ML estimates for possibly hypothetical materials (not simulated directly).

ML-r2SCAN meta-GGA run on monoclinic RbH2BrF8 (#12) finished: enthalpy of formation = -1.55 eV atom⁻¹
ML-r2SCAN meta-GGA run on tetragonal Sr2MgPt3As4 (#115) finished: enthalpy of formation = -0.91 eV atom⁻¹
ML-r2SCAN+rVV10 run on trigonal SrMgTe2 (#156) finished: enthalpy of formation = -1.43 eV atom⁻¹
ML-r2SCAN meta-GGA run on hexagonal LaTa3O6 (#182) finished: enthalpy of formation = -2.97 eV atom⁻¹